Machine-learning estimates, not calculations

With ML-estimated hybrid DFT (HSE06), we obtain for the Zr–Mo complex (Zr_{Hf}–Mo_{Hf}) in monoclinic HfO2 [P2_1/c] (remark: shallow levels aren't counted) a transition level above valence band (0/-1) of 4.58 eV.